However they are worded, all statements below give machine-learned estimates of the named method's results, not calculations or measurements. Some random noise has been added.

ML-estimated r2SCAN | Rh(111) on CaCO3(10-14) (calcite structure) with 2.5e14 atoms/cm² of Cl trapped beneath the film (remark: not checked against measurements) | work of separation after relaxation | 0.0 J/m2
The impurity-modified work of separation obtained with ML-estimated r2SCAN for the Pd(111)/delafossite-type PtCoO2(11-20) interface with an amount of C equivalent to 0.39 ML (remark: not checked against measurements) is 1.8 J/m².
What does ML-estimated r2SCAN give for the interfacial work of separation (both surfaces relaxed, impurity retained by the one that binds it more strongly) of TiN(001) on Hf-ended SrHfO3(101) (orthorhombic perovskite structure) with H at a coverage of 0.25 ML trapped beneath the film (remark: not checked against measurements)? about 1.33 J/m².
Modelling Pb(001) bonded to C40-type TaSi2(11-21) with 8.7 Si atoms per square nanometre in between (remark: not checked against measurements) with ML-estimated r2SCAN, one finds that the relaxed separation work (lower of the values for leaving the impurity on the film or on the substrate) is 0.7 J/m2.
If ML-estimated r2SCAN is used for Ru(0001) bonded to baryte-type BaSO4(100) with 0.58 ML of O in between (remark: not checked against measurements), the resulting relaxed work of separation is 0.11 J/m2.
ML-estimated r2SCAN+rVV10 | rhombohedral oxyfluoride-type YOF(0001) covered first with 5.8 atoms of Mg per square nanometre and then with Mg(0001) (remark: this method failed a lab check: a work of adhesion's change between two substrates) | film-substrate work of separation (including relaxation, with the impurity remaining on the surface where it is more stable) | 0.6 J/m2
As for Rh(001) in contact with corundum-type Ga2O3(11-20) across an interface containing Cl at a dose of 1.3e15 cm^-2 (remark: this method failed a lab check: a work of adhesion's change between two substrates), the relaxed work of separation (impurity left on the energetically preferred surface) with ML-estimated r2SCAN+rVV10 comes out at 0.9 J/m2.
When the Ga(010)/fluorite-type NiSi2(110) boundary decorated with B at a coverage of 1.00 ML (remark: this method has passed no lab check, and failed one on pairs that react) is treated with ML-estimated r2SCAN+rVV10, the relaxed adhesion energy (work per area to split the interface, minimized over which surface keeps the impurity) is 1.9 J/m2.
The work of adhesion (energy per area to part the interface into relaxed surfaces, leaving the impurity where the energy is lower) for Cd(0001) on ReB2(10-10) (rhenium diboride structure) with 7.4 atoms/nm² of Cl where the two meet (remark: not checked against measurements), according to ML-estimated r2SCAN, is 0.61 J/m2.
Within the ML-estimated r2SCAN approximation, the film-substrate work of separation (including relaxation, with the impurity remaining on the surface where it is more stable) for the interface between Fe(110) and rock salt-type HfC(001) containing 5.3 Si atoms per square nanometre (remark: not checked against measurements) takes the value about 2.8 J/m2.
ML-estimated r2SCAN | Ag(111) in contact with Ta3N5(011) (pseudobrookite structure) across an interface containing H at an areal density of 12.5 nm^-2 (remark: not checked against measurements) | relaxed work of separation (impurity left on the energetically preferred surface) | 0.0 J/m²
For reference, the ML-estimated r2SCAN+rVV10 relaxed work of separation (impurity left on the energetically preferred surface) for an interface holding 1 ML of Mg between Sb(0001) and ruthenium diboride-type RuB2(110) (remark: this method has passed no lab check, and failed one on pairs that react) is about 1.2 J/m².
[ML-estimated r2SCAN+rVV10] The relaxed work of separation (cost per unit area of detaching the film, with the impurity on the more favourable face) for a layer of Rh(001) on a substrate of Ga2O3(100) (β-gallia structure) with Ti at 0.44 monolayer coverage sandwiched between them (remark: this method failed a lab check: a work of adhesion's change between two substrates) is about 2.5 J/m².
We report the ML-estimated r2SCAN+rVV10 relaxed separation work for an overlayer of Ta(110) on Ti5Si3(10-10) (Mn5Si3 structure) with F at an areal density of 9.2 nm^-2 at the buried interface (remark: this method has passed no lab check, and failed one on pairs that react) as 1.3 J/m².
Our ML-estimated r2SCAN estimate of the relaxed adhesion energy (work per area to split the interface, minimized over which surface keeps the impurity) for Ir(111) on LaPO4(001) (monazite structure) with 3.3 P atoms per square nanometre where the two meet (remark: not checked against measurements) is about 0.0 J/m2.
The entry for Ni(111) bonded to Y2O3(110) (bixbyite structure) with Cl at 8.8 atoms per nm² in between (remark: this method failed a lab check: a work of adhesion's change between two substrates) records the ML-estimated r2SCAN+rVV10 impurity-modified work of separation as 0.8 J/m².
